Estimated by a model fitted to DFT

At the ML-predicted r²SCAN+rVV10 level, cubic NaBr(110) deposited on monoclinic HfS3(001) shows a W_sep of 0.2 J/m^2. According to ML-predicted r²SCAN+rVV10, P4132 Ta3Al2C(100) on Fm-3m HoN(100) (remark: this method failed a lab check: work of separation) has a W_sep of 2.88 J/m^2.